Estimates for ideal, clean interfaces

Formula & Functional & Separation work [J/m^2] \\
\hline
cubic Ti₃AlN(100) deposited on cubic LaS(100) & estimated r²SCAN+rVV10 & 1.88 \\
hexagonal C(0001) deposited on hexagonal NiSb(0001) & estimated r²SCAN+rVV10 & 1.21 \\